Values estimated by a neural network for real and hypothetical materials (not simulated directly)

| formula | space group | case | method | remark | defect's formation energy in mid-gap, under the growth that favours it [eV] |
|---|---|---|---|---|---|
| ordered GaAs₀.₇₅P₀.₂₅ | P4̄3m, No. 215 | Sn_As | an ML model of the study of a defect (r2SCAN, against HSE06's band edges) | further charges may be stable | 0.69 |